{"formula": "Sc₃TiPt₄", "sg": "Im3̄m, cubic", "case": "(111) surface plane", "xc": "ML-r2SCAN meta-GGA", "work function [eV]": 3.5}
{"formula": "amorphous Si65La35 oxynitride with 24% N", "xc": "ML-r2SCAN meta-GGA", "remark": "a learned potential made the glass", "ΔE_form [eV atom⁻¹]": -2.7}